A fitted model's guesses for possibly hypothetical materials.

| Compound | Method | Remark | Estimated optical band gap E_g from the Tauc plot [eV] |
|---|---|---|---|
| non-crystalline Ta0.85Si0.12La0.03Ox | ML-r2SCAN with HSE06's shift | a learned potential made the glass; this method failed a lab check | 4.76 |
| non-crystalline zirconium sodium oxynitride (Zr0.71Na0.29O1.043N0.348) | ML-r2SCAN with HSE06's shift | a learned potential made the glass; this method failed a lab check | 3.57 |